Estimated by a model fitted to DFT

ML-estimated HSE06 predicts that indium substituting for hafnium beside an arsenic atom occupying a hafnium site in monoclinic HfO2 has a binding energy (Fermi level at the conduction band's bottom) of -0.38 eV.